formula, space group, theory, plasma frequency along the direction where it is lowest [eV]
Sc2HfCo3, "P4/mmm, No. 123", ML-r2SCAN, 4.21
In6SnTe5, C2/m, ML-r2SCAN, 4.25
SrMgCuB2, "I-4m2, No. 119", ML-r2SCAN, 3.44
La10Al2Cu5Ir10Pd3, "P-6m2, No. 187", ML-r2SCAN, 1.75
Mg6GaBi3, Pbam, ML-r²SCAN+rVV10, 1.77
LaRu3Sb8, "P2/m, No. 10", ML-r2SCAN, 1.19
CeYIn5Co4As, "Amm2, No. 38", ML-r2SCAN, 1.24
SrAgMgPd, R3m, ML-r2SCAN, 3.93
Ba2Pt3PdGa4, P-4m2, ML-r2SCAN, 2.68
BaIr2GeSb, P21/m, ML-r2SCAN, 2.21
Ag2Au2Rh, "P4/mbm, No. 127", ML-r2SCAN, 4.14
V2Ir9Pt, P4/mmm, ML-r2SCAN, 3.84